Estimates, from a fitted model

ML-estimated band gap [eV]
Ba₃Fe₂S₅I₂ | 1.34
Cs₀.₈₅K₀.₁₅Tm₂Cu₃Se₅ | 1.65
ScIO | 3.38
Eu₂Hf₂Se₇ | 0.90
Sn4SeO6 | 2.24
Sr₁.₉₇Ca₀.₀₃NiWO₆ | 3.18
Cs₂SnIBr₂Cl₃ | 2.52
Zn2CoWO6 | 2.59